Machine-learning estimates, not calculations

Crystal	Space group	System	Theory	Result
bixbyite In2O3	-	extra H atom between lattice sites next to the Co_i defect	surrogate HSE06	fixed-charge binding energy for Co_i(+2) + H_i(+1) → Co_i–H_i(+3) -0.61 eV
α-quartz SiO2	-	B-on-Si substitution directly beside the I-on-O substitution	estimated HSE06	binding energy evaluated at mid-gap 2.57 eV
monoclinic ZrO2	P21/c	tungsten substituting for zirconium beside fluorine substituting for oxygen	ML-HSE06	pair binding energy at total charge 0 0.3 eV
wurtzite GaN	-	nearest-neighbour configuration of one Mn atom in place of a host Ga atom and one S atom in place of a host N atom	estimated HSE06	fixed-charge binding energy for Mn_Ga(-1) + S_N(+1) → Mn_Ga–S_N(0) 0.85 eV
2H-WS2	P63/mmc	Ti at a site normally held by W with an empty W lattice site as its nearest neighbour	estimated HSE06	fixed-charge binding energy for Ti_W(-1) + v_W(-1) → Ti_W–v_W(-2) 0.49 eV
zinc-blende GaP	-	pair made of substitutional Be on the Ga site and vanadium in an interstitial position	ML-estimated HSE06	pairing energy for (Be_Ga-vanadium_i)′ formed from Be_Ga′ + vanadium_i^{×} (positive if bound) 0.3 eV
zinc-blende ZnS	-	interstitial F atom and Nb substituting for Zn on neighbouring sites	ML-HSE06	charge-conserving binding energy for Nb_Zn(+1) + F_i(0) → Nb_Zn–F_i(+1) 0.3 eV
monoclinic hafnium oxide	P2<sub>1</sub>/c	Ba substitutional on Hf adjacent to vanadium in an interstitial position	ML-predicted hybrid DFT (HSE06)	binding energy E<sub>b</sub> (isolated defects minus complex) for Ba<sub>Hf</sub><sup>2-</sup> + vanadium<sub>i</sub><sup>1-</sup> → (Ba<sub>Hf</sub>–vanadium<sub>i</sub>)<sup>3-</sup> 0.04 eV
wurtzite AlN	-	Mg_Al substitution beside Fe at an Al site	surrogate HSE06	binding energy, neutral complex from neutral partners 0.5 eV
wurtzite ZnO	P63mc	N_O substitution paired with interstitial fluorine	surrogate HSE06	binding energy for N_O(-1) + F_i(-1) → N_O–F_i(-2) -0.55 eV
3C-SiC	-	In_C-Te_Si pair	ML-predicted HSE06	neutral-state association energy 2.2 eV
MgO	Fm-3m	Se_O-Zn_Mg complex	ML-estimated HSE06	fixed-charge binding energy (q = 0) 0.62 eV
CuAu-type InGaAs2	-	vacancy of As next to interstitial Co, an ordered alloy	ML-estimated HSE06	binding energy associated with v_As(+1) + Co_i(+1) → v_As–Co_i(+2) 0.18 eV
A-La2O3	-	N on O's site next to Zn on La's site	estimated HSE06	complex binding energy, N_O(-1) + Zn_La(-1) → N_O–Zn_La(-2) 0.17 eV
C	Fd-3m	interstitial Fe next to interstitial Li	surrogate HSE06	energy gain upon Fe_i(-1) + Li_i(0) → Fe_i–Li_i(-1) 2.69 eV
zinc-blende InP	-	Cu at a site normally held by In and Ag at a site normally held by In side by side	ML-HSE06	binding energy associated with Ag_In(-1) + Cu_In(-1) → Ag_In–Cu_In(-2) 0.13 eV
silicon	-	Sb_Si-Co_i complex	ML-predicted HSE06	reaction energy gain for Sb_Si(+1) + Co_i(0) → Sb_Si–Co_i(+1) -0.11 eV
alpha-Al2O3	R-3c	complex of Cl at a site normally held by O and substitutional Si on the O site at nearest-neighbour separation	ML-HSE06	binding energy, neutral complex from neutral partners 4.85 eV
ceria (CeO2)	Fm-3m	complex of a Ga atom occupying a Ce site and a Hf atom occupying a Ce site	estimated HSE06	reaction energy gain for Ga_Ce(-3) + Hf_Ce(0) → Ga_Ce–Hf_Ce(-3) 0.26 eV
zinc-blende GaAs	-	B at a site normally held by Ga immediately neighbouring one Mo atom in place of a host Ga atom	ML-estimated HSE06	fixed-charge binding energy (q = +1) 0.05 eV
orthorhombic Si2N2O	-	empty N lattice site paired with the W-on-Si substitution at nearest-neighbour distance	estimated HSE06	stabilization energy of the pair in W_Si(0) + v_N(+1) → W_Si–v_N(+1) 2.7 eV
fluorite CaF2	-	nearest-neighbor pair of a Na interstitial and I at a F site	ML-HSE06	binding energy (positive if they attract) (I_F(-1) + Na_i(+1) → I_F–Na_i(0)) 0.93 eV
bixbyite Y2O3	-	complex of one Co atom in an interstitial position and a single Al atom replacing Y at nearest-neighbour separation	ML-HSE06	binding energy with the Fermi level at mid-gap 0.64 eV
anatase TiO2	I41/amd	complex of Ba in place of one Ti atom and a V_Ti vacancy	ML-HSE06	energy gain upon Ba_Ti(-2) + v_Ti(-4) → Ba_Ti–v_Ti(-6) -0.02 eV
alpha-quartz GeO2	P3121	Mg on the Ge sublattice paired with Y at a site normally held by Ge at nearest-neighbour distance	ML-estimated HSE06	binding energy (positive if they attract) (between neutral defects) 2.2 eV
β-Ga2O3	-	nearest-neighbour pair of Si substituting for Ga and substitutional Mo on the Ga site	estimated HSE06	equilibrium binding energy at the host's own trapped hole's level -0.87 eV
HfZrO4	Pc	beryllium replacing a hafnium atom paired with nitrogen replacing an oxygen atom, an ordered alloy	estimated HSE06	association energy for Be_Hf(-2) + N_O(+3) → Be_Hf–N_O(+1) 2.96 eV
zinc-blende SiGe	F-43m	oxygen atom occupying a silicon site paired with the germanium vacancy, an ordered alloy	ML-predicted HSE06	association energy for O_Si(+1) + v_Ge(0) → O_Si–v_Ge(+1) 2.33 eV
tetragonal SnO	-	complex of molybdenum substituting for tin and tungsten substituting for tin	ML-estimated HSE06	binding energy with pair and constituents neutral 0.33 eV
2H-MoS2	P63/mmc	Si_Mo substitution beside selenium at a sulfur site	estimated HSE06	binding energy of the complex formed via Se_S(0) + Si_Mo(-1) → Se_S–Si_Mo(-1) 0 eV
rhombohedral LaAlO3	R-3c	C interstitial with a single Cd atom replacing La as its nearest neighbour	surrogate HSE06	binding energy with the Fermi level at mid-gap 1.16 eV
wurtzite BeO	P63mc	B on the Be sublattice as a nearest neighbour of the B_Be substitutional defect	ML-estimated HSE06	binding energy (positive if they attract) (B_Be(-1) + B_Be(-1) → B_Be–B_Be(-2)) 1.24 eV